formula & symmetry & system & method & result \\
\hline
sodium thioarsenate & I-43m, no. 217 & - & ML-r2SCAN & mh* 1.41 m₀ \\
Ca₃AlAs₃ & Cmce, no. 64 & migration of the aluminum interstitial, ion charge: 3, path: the easiest & ML-r2SCAN+rVV10 on a learned potential's paths & activation barrier for hopping 0.72 eV \\
IrMn & Pmma, no. 51 & neutral iridium vacancy, iridium chemical potential at its upper limit & ML-r2SCAN & ΔEf 2.18 eV \\
WCuSb & P-62m, no. 189 & Cu–Sb exchange defect, charge: 0 & ML-r2SCAN & close anti-site pair energy 1.32 eV \\